film of SrZn₂P₂ (10-11) on silicon (110) / ML-r2SCAN+rVV10 with HSE06 band edges / VBM of the film relative to the substrate: -0.04 eV
C₁₄H₁₈Cl₂B₂Pd [P-1, triclinic] / ML-r2SCAN+rVV10 / me*: 8.6 m_0
1L platinum disulfide contacted by hafnium (10-10) / ML-r2SCAN+rVV10 / Wad (unrelaxed): 6.37 J/m²
Cu₂BaSnS₄ [I-42m, tetragonal] / ML-r2SCAN+rVV10 / incompressibility: 59 GPa
BTa₃O₉ [Pnma, orthorhombic] / ML-DFT-r2SCAN / high-frequency relative permittivity: 4.65
InGa₂BiO₆ [C2/c, monoclinic], Naᵢ defect / an ML model of the study of a defect (r2SCAN, against HSE06's band edges) (remark: further charges may be stable) / E_form (mid-gap Fermi level, growth conditions favoring the defect): 1.83 eV
PdCrF₅ [P2₁2₁2₁, orthorhombic] / ML-r2SCAN+U / incompressibility: 46.4 GPa
melt-quenched amorphous Ta₀.₇₈Zn₀.₂₂O₂.₁₇ / ML-r2SCAN+rVV10 (remark: a learned potential made the glass) / formation energy per atom (E_form): -2.83 eV per atom
1L tin selenide contacted by cobalt (0001) / ML-r2SCAN+rVV10 / Wad (unrelaxed): 2.30 J/m²
melt-quenched amorphous Hf₀.₉₁Lu₀.₀₉OxNy (N/(N+O) = 0.5) / ML-r2SCAN+rVV10 (remark: a learned potential made the glass) / mass density: 10.10 g cm⁻³
interface of calcium stannate with strontium titanate, coherently strained to (001)-oriented PbHfO₃ / an ML model of a dielectric-dependent hybrid+SOC (remark: this method failed a lab check) / CBM of the second layer relative to the first layer: -0.11 eV
Cs₂Cd₃HgS₅ [P-1, triclinic] / ML-DFT-HSE06 / estimated band gap: 2.65 eV